Every entry in this file is a machine-learned estimate of what the listed functional would return, not a calculated or measured result. Some random noise has been added.

The value we adopt for the ML-predicted HSE06 pair dissociation energy (energy needed to split the neutral pair into isolated neutral defects) of the Cl_Ge substitutional defect in the first coordination shell of the Li_i defect in germanium is 1.48 eV.
For the In_Si substitutional defect and a single vanadium interstitial on neighbouring sites in SiGe, ordered as zinc blende (the real alloy is random), ML-predicted HSE06 gives the defect-pair binding energy (all species neutral, positive for attraction) as about 1.44 eV.
ML-predicted HSE06 puts the neutral binding energy (referenced to the two isolated neutral defects, positive if pairing is favoured) for one Cu atom in an interstitial position with a substitutional Co atom as its nearest neighbour in Ge at about 1.5 eV.
Going by ML-predicted HSE06, the stepwise interstitial binding energy for silicon containing interstitial Ni attached to the dopant-decorated vacancy C4V (remark: all defects neutral) should be about 1.3 eV.
ML-predicted HSE06 pairing energy (isolated neutral defects minus neutral pair, positive if bound) for a pair of adjacent defects in SiGe (F-43m) comprising B at an interstitial site and S at a site normally held by Si: about 2.8 eV.
The entry for a single Bi atom replacing Si and Ag on the Ge sublattice on neighbouring sites in SiGe records the ML-predicted HSE06 pair binding strength (energy by which the neutral pair lies below its separate neutral constituents) as 1.3 eV.
Our ML-predicted HSE06 estimate of the binding energy (neutral pair relative to its separate neutral parts, positive if bound) for the nearest-neighbour pair of a substitutional Sb atom and a single Re atom replacing Ge in germanium is 1.3 eV.
Property: defect-pair binding energy; system: an extra Mo atom between lattice sites and W on a host lattice site in adjacent positions in the germanium lattice (remark: all defects neutral); ML-predicted HSE06 value: 2.3 eV.
